# Surrogate-model predictions for possibly hypothetical materials

According to ML-HSE06 + spin-orbit coupling, GaSb/In0.1875Al0.3125Ga0.5As0.125Sb0.875 on GaSb(110) (remark: this method failed a lab check) has a CBO (In0.1875Al0.3125Ga0.5As0.125Sb0.875 relative to GaSb) of 0.11 eV.